# Output of a DFT surrogate for real and hypothetical materials (not simulated directly)

triclinic K₂BaZrAs₃S₇(11̄0) surface [#2] / ML-r2SCAN / ionization energy: 4.31 eV
K2Se2O7 [P21/c], (010) surface / ML-r2SCAN / ionization energy: 7.55 eV
tetragonal Rb₂In₂SiSe₆(112) surface [#140] / ML-r2SCAN+rVV10 / ionization energy: 5.11 eV
orthorhombic Ba₂AcCl₂F₅(100) surface [#63] / ML-r2SCAN+rVV10 / ionization energy: 7.01 eV
YGe3N5 [P21], (001) surface / ML-r2SCAN / ionization energy: 4.99 eV
rhombohedral LaAl(BO₃)₂(101̄4) surface [#148] / ML-r2SCAN / ionization energy: 6.54 eV
rhombohedral GeTa₂O₆(011̄2) surface [#166] / ML-r2SCAN / ionization energy: 6.53 eV
tetragonal ScFeCu₂Rh₂WO₁₀(101) surface [#142] / ML-r2SCAN+U / ionization energy: 4.99 eV
orthorhombic RuI₃(010) surface [#59] / ML-r2SCAN+rVV10 / ionization energy: 5.33 eV
monoclinic Sr₃Mg₂Zr₃BeO₁₂(010) surface [#7] / ML-r2SCAN / ionization energy: 5.59 eV
hexagonal Ra₃Bi₂MgO₉(112̄0) surface [#194] / ML-r2SCAN+rVV10 / ionization energy: 6.10 eV
monoclinic K₂Tl₃PuO₆(010) surface [#12] / ML-r2SCAN / ionization energy: 4.34 eV